These calculated values have been blurred a little, so none is exact

crystal; system; functional; transition level above valence band (-2/-3) [eV]
baddeleyite-type hafnium oxide; Ca incorporated on the Hf sublattice next to Ti incorporated on the Hf sublattice (Ca_Hf–Ti_Hf); approximate HSE; 4.78